Values estimated by a neural network for known or invented materials (not simulated directly)

| crystal | symmetry | method | result |
|---|---|---|---|
| CaIn2O4 | Pnma | ML-r2SCAN | electronic permittivity by r2SCAN 4.18 |
| AgNiFe9F30 | P-1 | ML-r2SCAN+U and HSE06 | electronic permittivity 2.53 |
| CdTeSi2As4 | I-4 | ML-r2SCAN | electronic permittivity by r2SCAN 12.6 |
| Na5Sc2CoCu4F22 | Fdd2 | ML-HSE06 | electronic permittivity 2.19 |
| Li4MgFe4O9 | P21/c | ML-HSE06 | electronic permittivity 4.41 |
| Ga2SeS2 | I41md | ML-HSE06 | electronic permittivity 5.00 |
| ScFeCl3·2H2O | Pcca | ML-HSE06 | electronic permittivity 2.89 |
| InFe2Ag3O6 | R-3m | ML-r2SCAN | electronic permittivity 6.58 |
| Mg2CdSeS2 | Pmna | ML-r2SCANh | electronic permittivity 4.20 |
| PtAl2V2Te7 | P3m1 | ML-r2SCAN | electronic permittivity by r2SCAN 12.8 |
| HgBe7Se8 | F-43m | ML-r2SCAN | electronic permittivity by r2SCAN 6.15 |
| Ba3CdCo2O6 | C2 | ML-HSE06 | electronic permittivity 4.19 |
| Zn3Ga3N5 | P2/m | ML-r2SCAN | electronic permittivity by r2SCAN 6.69 |
| Ag2Ga2SeS3 | C2 | ML-r2SCAN | electronic permittivity by r2SCAN 6.60 |
| LiAsF6·3H2O | P63mc | ML-HSE06 | electronic permittivity 1.96 |
| alpha-BeSO4 | - | ML-r2SCAN+U | electronic permittivity 2.32 |